Learned estimates of DFT results for materials that may not exist (not first-principles results):

film of ZrCr2 on 4H-SiC(0001) by ML-r2SCAN => specific interfacial energy 0.46 J m-2